Machine-learning estimates for real and hypothetical materials.

With ML-r²SCAN, we obtain for ScAu on a BeTe(001) substrate an interface energy of 0.0 J/m².

With ML-r²SCAN+rVV10, we obtain for non-crystalline Ga₃₁.₄Si₄.₈Mg₃.₆O₆₀.₂ (remark: a learned potential made the glass) a Young's modulus of 107 GPa.

Calculations on amorphous Si90Fe10 oxide with ML-r²SCAN+rVV10 (remark: a learned potential made the glass) yield a formation energy of -2.9 eV/atom.

Calculations on NaRa₄Sb₃O₁₂ (space group Im3̄m) with ML-HSE06 yield a predicted band gap of 3.4 eV.

With ML-r²SCAN with hybrid band edges, we obtain for amorphous Hf0.6Ta0.4O2.2 on Si (remark: a learned potential made the glass; this method failed a lab check) an electron barrier of 1.0 eV.

With ML-r²SCAN, we obtain for Ti4Rh7Ge6 (space group Im-3m) an energy of formation of -0.7 eV per atom.

Calculations on Sb₂Te₃ monolayer supported on Pd(110) with ML-r²SCAN+rVV10 with HSE06 band edges (remark: this method failed a lab check) yield an electron barrier of 0.1 eV.

With ML-r²SCAN+rVV10 with HSE06 band edges, we obtain for PdS₂ monolayer supported on Cu(100) (remark: this method failed a lab check) an electron barrier of 0.6 eV.